# Surrogate-model predictions for possibly hypothetical materials (not simulated directly)

[ML-r²SCAN] Al with Sn in solid solution (450 K): free energy of solute segregation to grain boundaries = -0.67 eV
[ML-r²SCAN] Mn in hcp Co at 600 K: free energy of solute segregation to grain boundaries = -0.22 eV
[ML-r²SCAN] Ni with I in solid solution (400 K): free energy of solute segregation to grain boundaries = -1.35 eV
[ML-r²SCAN] Re in Pt at 450 K: free energy of solute segregation to grain boundaries = -0.02 eV
[ML-r²SCAN] Cu with Ga in solid solution (900 K): free energy of solute segregation to grain boundaries = -0.22 eV
[ML-r²SCAN] Ni with I in solid solution (500 K): free energy of solute segregation to grain boundaries = -1.34 eV
[ML-r²SCAN] Mo with Mg in solid solution (550 K): free energy of solute segregation to grain boundaries = -0.53 eV
[ML-r²SCAN] Ni with Hf in solid solution (900 K): free energy of solute segregation to grain boundaries = -0.87 eV